* Ti2RuAl [P4/mmm]: ML-DFT-r2SCAN estimated energy gap 0.0 eV
* UScTe3 [Cmcm, no. 63]: ML-r²SCAN+rVV10 estimated energy gap 0.0 eV
* Li8Pm3Nd3In8 [P-3]: ML-DFT-r2SCAN (remark: 4f levels left out) estimated energy gap 0.0 eV
* Pb2SnS4 [P21/c]: ML-DFT-r2SCAN estimated energy gap 1.8 eV
* C9H13AsO10 [P-1, no. 2]: ML-r²SCAN+rVV10 estimated energy gap 3.3 eV
* Y6RhIr5 [Cmmm, no. 65]: ML-DFT-r2SCAN estimated energy gap 0.0 eV
* MnIn(BO3)2 [P-1, no. 2]: ML-r²SCANh estimated energy gap 2.5 eV
* ZnCuIr2O5 [P-3]: ML-DFT-r2SCAN estimated energy gap 0.0 eV